Neural-network predictions for possibly hypothetical materials (not simulated directly).

amorphous Hf77Sr19La4 oxide
functional: ML-r2SCAN+rVV10
remark: a learned potential made the glass
density ρ: 8.27 g cm⁻³

Na3SbO4 in C2/m
functional: ML-r²SCAN
m$_h$: 8.5 m_e

amorphous titanium silicon oxynitride (Ti$_{0.78}$Si$_{0.22}$O$_{1.15}$N$_{0.567}$)
functional: ML-r2SCAN+rVV10
remark: a learned potential made the glass
E$_{form}$: -2.59 eV/atom

TiMgCl$_4$ in No. 13
functional: ML-r2SCAN+rVV10
m$_h$: 18.9 m_e